Zn (space group Fm-3m), dilute Au solute / ML-r2SCAN meta-GGA / enthalpy of solution from the pure element: -0.14 eV
Ba3CdGa4Au12S16 (space group P-1) / ML-r2SCAN, quasi-harmonic to first order / r²SCAN orientation-averaged coefficient of linear thermal expansion at room temperature: 11.2 ppm/°C
Rb2K3I5 (space group C2/m) / ML-r2SCAN+rVV10 / electron effective mass: 0.35 m_e
SrGe2O5 (space group P222) / ML-r2SCANh / ε(0): 10.8